Estimates, from a fitted model

Columns: ML-estimated elastic constant C11 [GPa]; ML-estimated average atomic volume [Å³]; ML-estimated linear thermal expansion coefficient [10⁻⁶/K]; ML-estimated Debye temperature [K]; ML-estimated bulk modulus [GPa]
Ge26Pd15 is 171, 16.83, 14.6, 270, 124
Ni₂Ge is 233, 11.61, 14.7, 340, 178
CeSb12Rh4 is 174, 23.6, 10.5, 260, 94
Tl₀.₉₉K₀.₀₁CdF₃ (Pm3̄m, cubic) is 101, 16.97, 17.5, 220, 56
Cs3Mn2F7 is 80, 18.82, 22.6, 270, 42.9
Rb₂NaAuCl₆ is 28.1, 28.0, 38.5, 160, 18.0
WNi₂B₂Ag is 364, 10.82, 9.0, 400, 227
Sn₀.₉₆₉Si₀.₀₅₁S₂ is 117, 22.8, 11.2, 230, 29.3